Crystal; Symmetry; Theory; Bulk modulus under hydrostatic loading [GPa]
La3RuSn2; Pnma; ML-r²SCAN; 53